Estimates from a network trained on simulations for real and hypothetical materials (not first-principles results):

PrThCo4 [R3m], Pr and Co on each other's sites, charge: 0; ML-DFT-r2SCAN; energy to exchange two nearby atoms 2.2 eV
ScIn9Ga2Se18 [C2/c]; ML-DFT-r2SCAN (remark: without LO-TO splitting); highest zone-center phonon frequency 272 cm⁻¹